Formula & Functional & Result \\
\hline
Cmc21 K2Se3(100) on I41/amd TiO2(101) & ML-r2SCAN+rVV10 with HSE06 band edges & valence band offset (K2Se3 relative to TiO2) 2.58 eV \\
hexagonal AlN(11-20)/orthorhombic PtO2(100) heterojunction & ML-r2SCAN+rVV10 with HSE06 band edges & valence band offset (AlN relative to PtO2) -0.71 eV \\
tetragonal La2O2Te(101)/cubic Cs2SnCl6(111) heterojunction & ML-r2SCAN+rVV10 with HSE06 band edges & valence band offset (La2O2Te relative to Cs2SnCl6) 3.55 eV \\
Pmn21 Ag3PS4(010) on I4/mmm Ba2ZnN2(101) & ML-r2SCAN+rVV10 with HSE06 band edges & valence band offset (Ag3PS4 relative to Ba2ZnN2) -1.61 eV \\
orthorhombic GeSe(001)/orthorhombic CaCl2(100) heterojunction & ML-r2SCAN+rVV10 with HSE06 band edges & valence band offset (GeSe relative to CaCl2) 3.53 eV \\
trigonal MgI2(01-11)/orthorhombic Sr3GeO(100) heterojunction & ML-r2SCAN+rVV10 with HSE06 band edges & valence band offset (MgI2 relative to Sr3GeO) -3.99 eV \\
Pbca ZnAs(001) on F-43m GaAs(110) & ML-r2SCAN+rVV10 with HSE06 band edges & valence band offset (ZnAs relative to GaAs) 0.09 eV \\
F-43m SiGe(110) on Cc Cu2SnS3(010) & ML-r2SCAN+rVV10 with HSE06 band edges & valence band offset (SiGe relative to Cu2SnS3) 0.28 eV \\
β-Zr2N2S(0001)/cubic BaSnO3(110) heterojunction & ML-r2SCAN+rVV10 with HSE06 band edges & valence band offset (Zr2N2S relative to BaSnO3) 2.37 eV \\
hexagonal InGaO3(11-20)/anti-bixbyite Mg3P2(100) heterojunction & ML-r2SCAN+rVV10 with HSE06 band edges & valence band offset (InGaO3 relative to Mg3P2) -2.58 eV \\
Pnnm FeSe2(101) on F-43m TiPtGe(100) & ML-r2SCAN+rVV10 with HSE06 band edges & valence band offset (FeSe2 relative to TiPtGe) -0.24 eV \\
P63mc ZnO(0001)A on I4/mmm KAgO(211) & ML-r2SCAN+rVV10 with HSE06 band edges & valence band offset (ZnO relative to KAgO) -0.16 eV \\